Estimates, from a fitted model

# ML-estimated mean atomic volume [Å³/atom]; ML-estimated Debye temperature [K]; ML-estimated modulus of compression [gigapascals]
AgNbBr6, 29.2 130 14.9
O19Pb7Re4, 16.47 170 29.6
Rb2Ti0.97V0.03Si3O9, 13.96 510 79
Co0.4Fe0.6As, 13.74 410 139
Ca4Ge6Pb6Cl2O21, 15.80 280 64
Fe13AgRh, 12.70 390 147
TlS0.95Se0.05, 26.2 140 26.7
La2H16S3O20, 10.30 340 37.6